These calculated values have been blurred a little, so none is exact

approximate r2SCAN predicts that carbon migration by the interstitial mechanism in WSe2 [P63/mmc] (bulk 2H, charge 0) has a diffusion barrier (within the (0 0 1) plane) of 1.59 eV.

approximate HSE06 predicts that Ga on interstitial sites, q = +1 in SiO2 (α-quartz) has a migration barrier (along [0 0 1]) of 0.35 eV.

approximate HSE06 predicts that Cu_Zn + V_Zn complex in the -2 charge state in zinc-blende ZnSe (unpaired electrons: 1) has a migration barrier (in all three dimensions) of 1.14 eV.

approximate r2SCAN predicts that Cl interstitial in charge state +1 in InGaAs2 (ordered zinc-blende) has a migration enthalpy (within the (0 0 1) plane) of 1.43 eV.

approximate r2SCAN gives As on N moving with a neighbouring V_N in charge state +1 in Si2N2O (orthorhombic) (remark: The program warned of excitonic_instability at the lowest form or on the highest hop, so an electronic state may not be the lowest; At the highest saddle the closed shell isn't the lowest electronic state) a hopping barrier for long-range diffusion (along [0 0 1]) of 4.14 eV.